A fitted model's guesses:

compound	space group	method	intraband plasma frequency [eV]
SrGaIn2	C2/c	ML-r2SCAN meta-GGA	3.7
Rh<sub>2</sub>Pd<sub>3</sub>Cu<sub>4</sub>MgLa<sub>2</sub>	P3m1	ML-r2SCAN meta-GGA	3.1